Formula  Symmetry  Method  Result
monoclinic La<sub>2</sub>MnZrO<sub>6</sub>  P2<sub>1</sub>/c, monoclinic  ML-HSE06 hybrid DFT  ε<sub>inf</sub> 4.37
MgAlSbSe  Pca21  ML-r2SCAN+rVV10 and HSE06  ε<sub>inf</sub> 6.55
rhombohedral Ba<sub>3</sub>Gd<sub>4</sub>O<sub>9</sub>  R32, rhombohedral  ML-HSE06 hybrid DFT  ε<sub>inf</sub> 3.80
trigonal Sr<sub>2</sub>Al<sub>2</sub>Se<sub>3</sub>S<sub>2</sub>  P-3m1, trigonal  ML-HSE06 hybrid DFT  ε<sub>inf</sub> 4.56
orthorhombic sodium orthoantimonate  Pnma, orthorhombic  ML-r2SCAN and r2SCAN+rVV10  ε<sub>inf</sub> 2.66
triclinic Al<sub>4</sub>Zn<sub>2</sub>Te<sub>4</sub>As<sub>2</sub>S  P1, triclinic  ML-HSE06, on the structure from r2SCAN+rVV10  ion-clamped dielectric constant from the HSE06 hybrid functional 7.35
CeRb₂Se₃  Cmcm, orthorhombic  ML-HSE06, on the structure from r2SCAN  ion-clamped dielectric constant from the HSE06 hybrid functional 4.74
tetragonal Sr<sub>3</sub>Sn<sub>2</sub>O<sub>7</sub>  I-4, tetragonal  ML-HSE06 hybrid DFT  ε<sub>inf</sub> 3.61
SrRh2(SeO3)4  P2/m  ML-r2SCAN meta-GGA  ε<sub>inf</sub> 4.49
monoclinic SrV<sub>3</sub>O<sub>6</sub>(PO<sub>4</sub>)<sub>2</sub>  P2<sub>1</sub>/m, monoclinic  ML-HSE06 hybrid DFT  ε<sub>inf</sub> 3.66
orthorhombic cobalt phosphoselenide  Pca2<sub>1</sub>, orthorhombic  ML-r2SCAN and r2SCAN+rVV10  ε<sub>inf</sub> 18.2
AgSr3SbO6  R-3c  ML-r2SCAN meta-GGA  ε<sub>inf</sub> 3.78
monoclinic KAc(NH<sub>2</sub>)<sub>4</sub>  C2/c, monoclinic  ML-r2SCAN meta-GGA  ε<sub>inf</sub> 2.86
orthorhombic Sr<sub>2</sub>ZrO<sub>4</sub>  Pnma, orthorhombic  ML-r2SCAN meta-GGA  r2SCAN electronic dielectric constant 3.32
triclinic Na<sub>2</sub>AlTlMo<sub>4</sub>O<sub>16</sub>  P-1, triclinic  ML-HSE06 hybrid DFT  ε<sub>inf</sub> 3.44
orthorhombic SiTeO  Cmmm, orthorhombic  ML-r2SCAN and r2SCAN+rVV10  ε<sub>inf</sub> 4.86
tetragonal Li<sub>3</sub>Al<sub>5</sub>Cd<sub>10</sub>Ag<sub>2</sub>Se<sub>20</sub>  I-4, tetragonal  ML-r2SCAN meta-GGA  r2SCAN electronic dielectric constant 5.78
monoclinic TiSnF<sub>6</sub>  C2, monoclinic  ML-r2SCANh  ε<sub>inf</sub> 2.81
trigonal K<sub>3</sub>AgCr<sub>2</sub>O<sub>8</sub>  P-3m1, trigonal  ML-HSE06 hybrid DFT  ε<sub>inf</sub> 3.16
rhombohedral LiBeTiF<sub>7</sub>  R3, rhombohedral  ML-HSE06 hybrid DFT  ε<sub>inf</sub> 1.99
SrCuTeF  P4/nmm  ML-HSE06 hybrid DFT  ε<sub>inf</sub> 5.59
Mn2V3CdF12  P-1  ML-HSE06 hybrid DFT  ε<sub>inf</sub> 2.53
orthorhombic TlSrTa<sub>2</sub>O<sub>6</sub>(OH)  Ama2, orthorhombic  ML-HSE06 hybrid DFT  ε<sub>inf</sub> 4.45
orthorhombic Cs<sub>2</sub>HgTiS<sub>4</sub>  Fddd, orthorhombic  ML-HSE06 hybrid DFT  ε<sub>inf</sub> 4.00